Surrogate-model predictions

| crystal | system | theory | remark | double acceptor level (2−/−) below E$_c$ [eV] |
|---|---|---|---|---|
| 4H-SiC | Be at the Si position next to Na at the C position | estimated HSE06 | shallow levels aren't counted | 0.71 |